## amorphous antimony-sulfur (34 at.% Sb and 66 at.% S)
ML-r²SCAN+D3 results
remark: a learned potential made the glass
estimated gap without tail states: 1.55 eV

## a-Al0.6Mg0.4O1.3/GaN
ML-r²SCAN with hybrid band edges results
remark: a learned potential made the glass; this method failed a lab check
electron barrier: 2.02 eV

## Nd8As3Se5 (R-3m)
ML-r²SCAN+rVV10 results
plasma frequency: 4.49 eV

## ScCr7In7N3 (P-3m1)
ML-DFT-PBEsol results
estimated band gap: 0.00 eV